# Surrogate-model predictions for possibly hypothetical materials (not first-principles results)

| Crystal | Functional | Energy per unit area to separate the interface into unrelaxed slabs [J/m²] |
|---|---|---|
| monolayer ZrS2 on Ti3C2Cl2 | ML-r²SCAN+rVV10 | 0.2 |